| Crystal | Space group | System | Method | Remark | Result |
|---|---|---|---|---|---|
| In₈Ga₃Ir₇Rh | No. 129 | - | ML-r2SCAN meta-GGA | - | resistivity at 300 K 16.2 μΩ cm |
| C9H11NO5S | P21 | F on S's site | ML-DD-RSH-CAM | further charges may be stable | transition level above valence band (0/-1) 4.38 eV |
| AgCdAsSe₄ | No. 82 | (100)-oriented surface | ML-r2SCAN meta-GGA | - | ionization potential 5.74 eV |
| BeN2C2 | Pmmn | (100) surface | ML-r2SCAN meta-GGA | - | ionization potential 7.81 eV |
| La₃CBi | No. 221 | (110)-oriented surface | ML-r2SCAN+rVV10 | - | work function 2.48 eV |
| Mn3Sn2O8 | Pbam | - | ML-r2SCAN meta-GGA | - | bulk modulus 131 GPa |
| InAlP₂(110) covered by Zr₂Ni | - | - | ML-r2SCAN with HSE06 band edges | this method failed a lab check | electron barrier 0.93 eV |
| AgSr2Se4 | P2/m | - | ML-r2SCAN+rVV10 | - | bulk modulus 41.9 GPa |
| MgMnTeCl2 | I-4m2 | - | ML-r2SCAN+rVV10 | - | energy of formation -1.44 eV per atom |
| FrNiBr₃ | No. 194 | - | ML-r2SCAN+U+rVV10 | - | mean electron mass 9.1 electron masses |
| hexagonal BN(0001) deposited on Sr₂TiO₄(001) | - | - | ML-r2SCAN+rVV10 with HSE06 band edges | - | valence offset (film less substrate) -1.82 eV |
| S₂₂H₂₇Cl₂NSn | No. 5 | - | ML-r2SCAN+rVV10 | - | mean electron mass 2.05 electron masses |
| GdCuCr₄S₈ | No. 216 | - | ML-r2SCANh | without LO-TO splitting | top optical phonon 390 cm⁻¹ |
| LuPdSbO6 | P-31c | (0001) surface, from the bulk band edges | ML-HSE06 hybrid DFT | - | ionization potential 8.42 eV |
| RbBa₂Br₅ | No. 63 | - | ML-HSE06 hybrid DFT | - | energy of formation -2.25 eV per atom |
| Y₂Ni₂O₇ | No. 227 | - | ML-r2SCAN meta-GGA | - | bulk modulus 209 GPa |
| Zn0.1875Cd0.8125Se/Hg0.3125Cd0.1875Mg0.5Se on InP(001) | - | - | ML-HSE06+SOC | this method failed a lab check | hole barrier from the first layer into the second 0.14 eV |
| zirconium oxysulfide | No. 129 | (001)-oriented surface | ML-r2SCAN meta-GGA | - | ionization potential 6.95 eV |
| Ag₂InGaSe₄ | No. 82 | (210)-oriented surface | ML-r2SCAN+rVV10 | - | ionization potential 5.75 eV |
| TiN(110)/1L-MoSSe (S side down) contact | - | - | ML-r2SCAN+rVV10 with HSE06 band edges | this method failed a lab check | electron barrier 0.31 eV |
| amorphous Si80Sr15Ti5 oxynitride with 40% N | - | - | an ML model of a learned potential | - | density 3.00 g/cm³ |
| TiTe₂/1L-SnSe₂ contact | - | - | ML-r2SCAN+rVV10 with HSE06 band edges | this method failed a lab check | electron barrier 0.21 eV |
| diamond(110) covered by Mo₃Ge | - | - | ML-r2SCAN with HSE06 band edges | this method failed a lab check | electron barrier 4.34 eV |
| HfAlCr₇Cu₇Rh₁₆ | No. 10 | - | ML-r2SCAN meta-GGA | - | shear modulus 90 GPa |
| ThMgTe₃WO₁₂ | No. 1 | - | ML-r2SCAN+rVV10 | - | shear modulus 38.5 GPa |
| β-Ga₂O₃(100) covered by HfW₂ | - | - | ML-r2SCAN with HSE06 band edges | this method failed a lab check | electron barrier 0.23 eV |
| Na3RuO5 | P3121 | - | ML-r2SCAN meta-GGA | - | estimated band gap 0.50 eV |
| C7H8CuIN2O | P-1 | - | ML-r2SCAN meta-GGA | without LO-TO splitting | top optical phonon 3311 cm⁻¹ |
| GaPdTe₃ | No. 62 | neutral vacant Te site, Te-rich | ML-HSE06+D3 | - | defect formation energy 1.32 eV |
| RbGdMg₂(BF₄)₈ | No. 12 | - | ML-r2SCAN+rVV10 | - | estimated band gap 5.26 eV |
| SrCuScSe2S | Cmcm | La on Sr's site | ML-DD-RSH-CAM | further charges may be stable | transition level above valence band (+1/0) 1.91 eV |
| Fm-3m Ir(110) on Pm-3m Ca3BiN(100) | - | - | ML-r2SCAN+rVV10 | this method failed a lab check | work of separation 2.63 J/m² |